At the ML-r²SCAN with hybrid band edges level, the a-Nd0.7Sn0.3O1.65–4H-SiC interface (remark: a learned potential made the glass; this method failed a lab check; 4f levels left out) shows a conduction band offset of the insulator with respect to the semiconductor of -0.61 eV.
According to ML-r2SCAN meta-GGA, Cu1 F1 O3 Ta1 (P-1) has a hole eff. mass of 14.3 m₀.
According to ML-r2SCAN meta-GGA, Ir3 Nb1 Ni8 Pd2 Zr2 (P-3m1) has a bulk modulus of 224 GPa.
According to ML-r2SCAN meta-GGA, In2 Pd6 Pt1 (Fmmm) has a G of 47.1 GPa.
According to ML-r2SCAN meta-GGA, Ag1 Ca1 In2 Rh1 (P4/mmm) has a G of 29.1 GPa.
According to ML-r²SCAN+rVV10, a-In0.46Ge0.24Ga0.19Sn0.11O1.675 (remark: a learned potential made the glass) has a density (d) of 6.00 g/cm^3.
According to ML-r²SCAN+rVV10 with HSE06 band edges, orthorhombic InSbS3 (001) deposited on hexagonal WSe2 (0001) has a valence band offset of the film with respect to the substrate of -1.37 eV.
According to an ML model of a dielectric-dependent hybrid + SOC, the junction between β-AlGaO3 and β-In0.25Ga1.75O3, coherently strained to (001)-oriented β-Al0.75Ga1.25O3 (remark: this method failed a lab check) has a valence band offset of the first layer with respect to the second layer of -0.18 eV.